Machine-learning estimates, not calculations

formula & space group & system & method & remark & result \\
\hline
alpha-Al2O3 & R-3c & Ga_Al-Ta_Al pair & ML-HSE06 & shallow levels aren't counted & transition level above valence band (-1/-2) 7.35 eV \\
HfZrO4 & Pc & O_i defect paired with the Hf monovacancy at nearest-neighbour distance, an ordered alloy & surrogate HSE06 & shallow levels aren't counted & position of the -4/-6 level above the VBM 3.02 eV \\
wurtzite GaN & - & Sc on the Ga site paired with a Cu_i interstitial & ML-predicted HSE06 & shallow levels aren't counted & E(+2/+1) − E_VBM 0.62 eV \\
4H-SiC & - & nearest-neighbor pair of a H_i interstitial and Zn substituting for C & estimated HSE06 & shallow levels aren't counted & 0/-1 level relative to the VBM 1.2 eV \\
InGaZnO4 & P2/m & Li on In's site next to Y on Ga's site, an ordered alloy & ML-estimated HSE06 & shallow levels aren't counted & ε(+1/0) above the valence band maximum 0.49 eV \\
beta-Ga2O3 & - & Re on Ga's site next to S on O's site & estimated HSE06 & shallow levels aren't counted & E(+2/+1) − E_VBM 2.38 eV \\
HfO2 & Pca21 & complex of barium at a hafnium site and manganese on the hafnium site & estimated HSE06 & shallow levels aren't counted & (-2/-3) level measured from the valence band maximum 2.46 eV \\
zircon, ZrSiO4 & - & sodium at a zirconium site beside boron on the silicon site & ML-HSE06 & shallow levels aren't counted & E(+1/0) − E_VBM 0.46 eV \\